Machine-learning estimates, not calculations

compound & symmetry & system & functional & remark & result \\
\hline
AlAs & - & W_i migration, neutral charge state & ML-predicted r2SCAN meta-GGA & - & migration barrier 1.56 eV \\
alpha-Al2O3 & R-3c & Ca on Al's site next to interstitial Cl & ML-HSE06 hybrid DFT & - & association energy for p-type limit, EF = Ev (positive = bound) 0.18 eV \\
cubic BAs & #216 & molybdenum–iron complex (Mo_B–Fe_i) & ML-HSE06 hybrid DFT & shallow levels aren't counted & (0/+) CTL above the VBM 1.05 eV \\
monoclinic ZrO2 & #14 & Mo_i migration, neutral charge state & estimated r2SCAN meta-GGA & - & migration barrier 2.71 eV \\
HfZrO4 & Pc & Re on Zr's site next to Sr on Hf's site, an ordered alloy & ML-estimated HSE06 hybrid DFT & - & association energy for Re_Zr^{3+} + Sr_Hf^{-} → (Re_Zr–Sr_Hf)^{2+} (positive = bound) 0.79 eV \\
monoclinic HfO2 & - & aluminum–hafnium complex (Al_Hf–Hf_O) & estimated HSE06 hybrid DFT & - & association energy for Al_Hf^{-} + Hf_O^{4+} → (Al_Hf–Hf_O)^{3+} (positive = bound) 3.26 eV \\
β-Ga2O3 & #12 & Zn_i migration, neutral charge state & surrogate r2SCAN meta-GGA & - & migration barrier 0.46 eV \\
cuprite Cu2O & - & tellurium–nitrogen complex (Te_O–N_i) & ML-predicted HSE06 hybrid DFT & shallow levels aren't counted & (0/+) CTL above the VBM 1.07 eV \\
zinc-blende GaSb & F-43m & W on Ga's site next to a vacancy of Ga & ML-predicted HSE06 hybrid DFT & - & association energy for W_Ga^{+} + V_Ga^{-} → (W_Ga–V_Ga)^{0} (positive = bound) 0.44 eV \\
hexagonal La2O3 & - & nitrogen–tungsten complex (N_O–W_La) & surrogate HSE06 hybrid DFT & - & association energy for N_O^{-} + W_La^{2+} → (N_O–W_La)^{+} (positive = bound) 1.32 eV \\
ZnO & - & carbon–fluorine complex (C_O–F_O) & ML-HSE06 hybrid DFT & - & association energy for p-type limit, EF = Ev (positive = bound) -1.47 eV \\
diamond-cubic C & #227 & migration of the Fe_C–V_C pair, 1- charge state & ML-estimated HSE06 hybrid DFT & - & migration barrier 7.23 eV \\
Cu & - & migration of the Zn_Cu–V_Cu pair & estimated r2SCAN meta-GGA & - & migration barrier 0.84 eV \\
GaN & - & I_i migration, 1- charge state & ML-estimated HSE06 hybrid DFT & - & migration barrier 1.32 eV \\
bixbyite In2O3 & #206 & Br_i migration, 3+ charge state & estimated r2SCAN meta-GGA & - & migration barrier 1.46 eV \\
zinc blende ZnS & #216 & Sn_i migration, 4+ charge state & estimated HSE06 hybrid DFT & - & migration barrier 1.78 eV \\
h-BN & #194 & iodine–titanium complex (I_N–Ti_B) & estimated HSE06 hybrid DFT & - & association energy for EF = Ev + Eg/2 (positive = bound) 2.01 eV \\
MgO & Fm-3m & interstitial H next to interstitial Ni & ML-HSE06 hybrid DFT & shallow levels aren't counted & (-/+) CTL above the VBM 4.99 eV \\
CuAu-I ordered InGaAs2 & P-4m2 & Be on Ga's site next to Sc on In's site, an ordered alloy & ML-estimated HSE06 hybrid DFT & - & association energy for Be_Ga^{-} + Sc_In^{0} → (Be_Ga–Sc_In)^{-} (positive = bound) -0.04 eV \\
InGaZnO4 & P2/m & Be on Ga's site next to Zn on Ga's site, an ordered alloy & surrogate HSE06 hybrid DFT & shallow levels aren't counted & (2-/-) CTL above the VBM 1.34 eV \\
2H-MoS2 & - & nitrogen–silicon complex (N_S–Si_Mo) & ML-predicted HSE06 hybrid DFT & - & association energy for EF = Ev + Eg/2 (positive = bound) -0.07 eV \\
zinc blende SiGe & - & germanium-site magnesium adjacent to a vanadium interstitial, long-range-ordered alloy & surrogate HSE06 hybrid DFT & - & association energy for Mg_Ge^{2-} + vanadium_i^{+} → (Mg_Ge–vanadium_i)^{-} (positive = bound) 1.17 eV \\
AlN & P63mc & Cr migration by the interstitial mechanism, wurtzite, charge +2 & estimated r2SCAN meta-GGA & - & migration barrier 2.36 eV \\
2H-WS2 & - & tellurium–nitrogen complex (Te_S–N_i) & ML-HSE06 hybrid DFT & - & association energy for neutral pair from neutral constituents (positive = bound) -0.08 eV \\